Note: every value here is a machine-learned estimate of the named method's result; none was calculated or measured. Some random noise has been added.

In the case of the In(101)/Si2N2O(010) junction incorporating Al at an areal density of 4.7 nm^-2 (remark: this method failed its lab check), the impurity-modified work of separation from ML-estimated r²SCAN+rVV10 is 1.15 J/m2.
For a system consisting of In on Ge's site next to Sb on Ge's site in zinc-blende SiGe (F-43m, an ordered alloy), the ML-estimated HSE06 hybrid DFT pairing energy (> 0 is attractive) for neutral defects is 1.32 eV.
With exchange and correlation described by ML-estimated r2SCAN meta-GGA, the bulk-to-interface segregation energy for an interstitial S atom at an interface site in the GdSi2/Si(100) stack (remark: an idealized interface) is -4.7 eV.
Question: For an aluminum–hafnium defect pair ($\mathrm{Al_{i}}$–$\mathrm{Hf_{Si}}$) in zinc blende GeSi (ordered alloy phase), what is the pair binding energy (positive if bound) for neutral pair from neutral constituents in ML-estimated HSE06 hybrid DFT? Answer: about 3.0 eV.
ML-estimated HSE06 hybrid DFT E<sub>b</sub> (neutral pair from neutral constituents, positive if bound) for As incorporated on the P sublattice adjacent to the Pd interstitial in gallium phosphide: 0.8 eV.
For Ga(010) on Y2O3(110) with Ti at a dose of 8.8e14 cm^-2 where the two meet (remark: this method failed a lab check: a work of adhesion's change between two substrates), the relaxed separation work at the ML-estimated r²SCAN+rVV10 level of theory is about 2.4 J/m2.
Going by ML-estimated r2SCAN meta-GGA, the dopant segregation energy (positive if the dopant prefers the semiconductor interior to every interface site) for S substituting for Si at the buried interface of WSi2-covered SiGe(110) (remark: an idealized interface) should be about -1.97 eV.
With ML-estimated HSE06 hybrid DFT, the binding energy (positive if they attract) (between neutral defects) for a pair made of Bi at the O position and a Mg monovacancy in MgO is about 4.65 eV.
Density functional theory with ML-estimated r2SCAN meta-GGA puts the segregation energy (negative when the best interface site is more stable than a site inside the semiconductor) for a single Na interstitial located at the Ge(110)/CoSi2 boundary (remark: an idealized interface) at -0.8 eV.
ML-estimated HSE06 hybrid DFT binding energy (positive if they attract) (between neutral defects) for a pair made of N at an interstitial site and an As atom occupying a Ge lattice site in tetragonal GeO$_2$: 1.9 eV.
Going by ML-estimated r²SCAN+rVV10, the film-substrate work of separation (including relaxation, with the impurity remaining on the surface where it is more stable) for the Ag(111)-on-YB6(111) interface carrying O at a dose of 6.9e14 cm^-2 (remark: this method has passed no lab check, and failed one on pairs that react) should be about 0.5 J/m2.
For reference, the ML-estimated r2SCAN meta-GGA segregation energy per atom (most stable interface position minus a position inside the semiconductor) for an extra O atom between lattice sites at the plane of contact between NbRh3 (relaxed from COD 1539040) and Si(100) (remark: an idealized interface) is about -0.91 eV.
Method: ML-estimated HSE06 hybrid DFT; property: attachment energy (one extra neutral interstitial joining a neutral cluster, positive if bound); structure: Hf at an interstitial site held at the SeV cluster in Si; value: 3.34 eV.
Within the ML-estimated HSE06 hybrid DFT approximation, the E_bind (neutral defects, positive means attraction) for the (Nb_Si + Sb_Si) complex in Si (silicon) takes the value about 0.9 eV.
Based on ML-estimated r2SCAN meta-GGA, the bulk-to-interface transfer energy (dopant energy at the best interface site minus that in the semiconductor) for an interstitial Na atom placed at the Ni3Ge (Cu3Au type)-on-Si(100) interface (remark: an idealized interface) is estimated at about -2.4 eV.
